# A fitted model's guesses for possibly hypothetical materials (not first-principles results)

Calculations on trigonal Mn2CaP2 [P-3m1, #164] (temperature: 300) with ML-DFT-r2SCAN yield an isotopically pure average lattice thermal conductivity at 300 K (r2SCAN, BTE) of 10.7 W m⁻¹ K⁻¹.
Calculations on monoclinic Ta4Zr2Si3C3 [C2/c, #15] with ML-DFT-r2SCAN yield a plasma frequency ω_p of 3.92 eV.
Calculations on ScTaO4 [Pnc2] with ML-DFT-HSE06 yield a high-frequency dielectric constant ε_∞ of 4.38.
With ML-r2SCAN with HSE06 band edges, we obtain for Hf_{Zn} in rhombohedral ZrZnBi2O6 [R3, #146] (remark: further charges may be stable) a (+1/0) thermodynamic transition level above the valence band edge of 3.33 eV.
With ML-r2SCAN+rVV10, we obtain for triclinic Sn3AgGa5Ca3Se14 [P-1, #2] (remark: without LO-TO splitting) a top zone-centre optical mode of 275 cm-1.
Calculations on trigonal Zn2MnLiSb2 [P-3m1, #164] with ML-DFT-r2SCAN yield an electrical resistivity at 300 K of 71 μΩ·cm.
Calculations on trigonal Pu4YS4O6 [P-3m1, #164] with ML-DFT-HSE06 yield an estimated energy band gap of 0.00 eV.
With ML-DFT-r2SCAN, we obtain for the tetragonal In8BeZn3O16 (001) surface [P-4m2, #115] a valence band maximum below the vacuum level of 6.16 eV.
Calculations on orthorhombic Rh3Ir3Al2Zr6 [Immm, #71] with ML-DFT-r2SCAN yield an electrical resistivity at 300 K of 60 μΩ·cm.
Calculations on a hexagonal AuSn(0001)/full-Heusler Co2FeAl(110) junction with ML-r2SCAN+rVV10 (remark: this method failed a lab check) yield a work of separation per unit area of 2.62 J/m^2.
Calculations on monoclinic Cu2GeMoAu2O9 [P21, #4] with ML-DFT-r2SCAN yield a G-modulus of 22.3 GPa.
With an ML model of a dielectric-dependent hybrid with spin–orbit coupling, we obtain for the β-Al0.5In0.25Ga1.25O3/β-In0.25Al0.75GaO3 heterojunction grown on β-Al1.25In0.25Ga0.5O3(010) (remark: this method failed a lab check) a VBO (β-Al0.5In0.25Ga1.25O3 relative to β-Al0.75In0.25GaO3) of 0.09 eV.
With ML-r2SCAN with HSE06 band edges, we obtain for PdBi2 in contact with 6H-SiC(0001) (remark: this method failed a lab check) an n-type Schottky barrier height of 1.23 eV.
Calculations on the (001) surface of C14H20CoRhN4O12 [P-1] (from the bulk band edges) with ML-r2SCAN+rVV10 yield a valence band maximum below the vacuum level of 5.05 eV.
Calculations on CaMg6NiO8 [P4/mmm] with ML-r2SCAN+U and HSE06 yield a high-frequency dielectric constant ε_∞ of 3.31.
Calculations on monoclinic Cs8N22O2 [Pc, #7] with ML-DFT-r2SCAN yield a valence-band hole effective mass of 24.2 m_e.